Surrogate-model predictions for materials that may not exist (not first-principles results).

ML-DFT-r2SCAN predicts that Pt5Sc4Ca (#123) has a Drude plasma energy ħΩ_p of 5.81 eV.

ML-DFT-r2SCAN gives CrMo3Nb4 (#123) a Drude plasma energy ħΩ_p of 6.50 eV.

ML-DFT-r2SCAN predicts that Sn2Ti6Y3LaB25 (#160) has a Drude plasma energy ħΩ_p of 3.38 eV.

ML-DFT-r2SCAN predicts that PdInMg2Hf3 (#20) has a Drude plasma energy ħΩ_p of 2.56 eV.

ML-DFT-r2SCAN gives Fe2CuSb2Pt3 (#43) a Drude plasma energy ħΩ_p of 3.40 eV.

ML-r2SCAN, from the Fermi surface predicts that SnCdAu5 (#8) has a mean free-carrier plasma frequency ω_pl of 6.13 eV.

ML-DFT-r2SCAN gives Sc3Se4 (P-1) a Drude plasma energy ħΩ_p of 2.95 eV.

ML-r2SCAN+rVV10 gives YLa2SrSe4 (#10) a Drude plasma energy ħΩ_p of 4.17 eV.

ML-DFT-r2SCAN predicts that Y4Ge2B4P5Ru5 (#127) has a Drude plasma energy ħΩ_p of 2.52 eV.

ML-DFT-r2SCAN predicts that WIrZnMn (#187) has a Drude plasma energy ħΩ_p of 3.41 eV.

ML-DFT-r2SCAN gives GaPd2Sc4 (#71) a Drude plasma energy ħΩ_p of 2.79 eV.

ML-r2SCAN+rVV10 gives Y5Sb4S (Immm) a Drude plasma energy ħΩ_p of 3.03 eV.

ML-DFT-r2SCAN gives Sn3ZnBa2 (#8) a Drude plasma energy ħΩ_p of 1.52 eV.

ML-DFT-r2SCAN predicts that CePd5As (P4/mmm) has a Drude plasma energy ħΩ_p of 2.79 eV.

ML-DFT-r2SCAN predicts that Ga3CuSr (#63) has a Drude plasma energy ħΩ_p of 5.35 eV.

ML-DFT-r2SCAN predicts that SnMnCuS4 (#74) has a Drude plasma energy ħΩ_p of 1.71 eV.

ML-r2SCAN+rVV10 predicts that BiAu2Sr2 (#71) has a Drude plasma energy ħΩ_p of 4.27 eV.

ML-DFT-r2SCAN gives Ga2Hg2AgCu2 (#12) a Drude plasma energy ħΩ_p of 6.93 eV.

ML-DFT-r2SCAN predicts that Ce7Re7B48Mo5Ru7 (Imm2) has a Drude plasma energy ħΩ_p of 1.88 eV.

ML-DFT-r2SCAN gives Rh2La2Ge (#15) a Drude plasma energy ħΩ_p of 2.49 eV.

ML-DFT-r2SCAN gives Al4In3PtBa2 (#166) a Drude plasma energy ħΩ_p of 3.93 eV.

ML-r2SCAN, from the Fermi surface predicts that Ti3Sc3Na2N14 (#166) has a mean free-carrier plasma frequency ω_pl of 1.97 eV.

ML-DFT-r2SCAN gives ZnAuBa2 (#38) a Drude plasma energy ħΩ_p of 3.29 eV.

ML-DFT-r2SCAN gives Pd6SbAs2 (#12) a Drude plasma energy ħΩ_p of 4.12 eV.